Estimates, from a fitted model

# ML-estimated forbidden gap [eV]; ML-estimated melting point [K]
LaTiSe$_{2}$ | 0.45 1884
K$_{2}$Hg$_{3}$Se$_{4}$ | 1.9 942
Pb$_{2}$Sc$_{0.45}$Nb$_{1.55}$O$_{6}$ | 3.4 1458
Cd$_{0.84}$In$_{0.16}$Se (P6$_{3}$mc, no. 186) | 1.8 1352
CaCuSF | 3.2 1494
Ba$_{2}$LaInTe$_{5}$ | 1.4 1369
Cu$_{0.22}$Bi$_{1.2}$Sb$_{0.8}$Se$_{3}$ | 0.74 884
CH5Mo2SnBr3 | 2.0 622